Surrogate-model predictions for materials that may not exist:

Formula & Method & Remark & Work of separation [J m-2] \\
\hline
P21/c Co2Al9(001) on P63/mmc MoS2(0001) & ML-r2SCAN+rVV10 & this method failed a lab check & 0.8 \\
AlGaAs2(100) [zincblende (110)]/NiF2(101) interface & ML-r2SCAN+rVV10 & this method failed a lab check & 1.1 \\
P6/mmm BaAg5(10-10) on I-4 Cu2ZnSnS4(001) & ML-r2SCAN+rVV10 & this method failed a lab check & 1.7 \\
TaO2(110)/La2O2S(0001) interface & ML-r2SCAN+rVV10 & this method failed a lab check & 1.5 \\
KCl(100)/CdP2(100) interface, fit 3 & ML-r2SCAN+rVV10 & this method failed a lab check & 0.3 \\
Ta4AlC3(0001)/hexagonal GaN(0001)B interface, fit 3 & ML-r2SCAN+rVV10 & this method failed a lab check & 4.5 \\
Pr(0001)/LaTaO4(100) interface & ML-r2SCAN+rVV10 & this method failed a lab check & 1.5 \\
Dy2O3(110)/BaCu2Se2(101) interface & ML-r2SCAN+rVV10 & this method failed a lab check & 1.1 \\
YNi2(100)/PbS(100) interface & ML-r2SCAN+rVV10 & this method failed a lab check & 2.2 \\
ScPO4(110)/cubic BN(110) interface & ML-r2SCAN+rVV10 & this method failed a lab check & 0.9 \\
LiF(100)/LiO(10-12) interface & ML-r2SCAN+rVV10 & this method failed a lab check & 0.6 \\
TiSe2(0001)/ScAlN2(010) [wurtzite (10-10)] interface & ML-r2SCAN+rVV10 & this method failed a lab check & 0.9 \\
Cmcm BaPdS2(010) on Fd-3m Si(110) & ML-r2SCAN+rVV10 & this method failed a lab check & 1.1 \\
MnO(100)/AlGaN2(010) [wurtzite (10-10)] interface & ML-r2SCAN+rVV10 & this method failed a lab check & 1.6 \\
TaN(10-10) [P-6m2]/Zn2V2O7(110) interface & ML-r2SCAN+rVV10 & this method failed a lab check & 1.2 \\
SnS2(0001)/AlInAs2(100) [zincblende (110)] interface & ML-r2SCAN+rVV10 & this method failed a lab check & 0.2 \\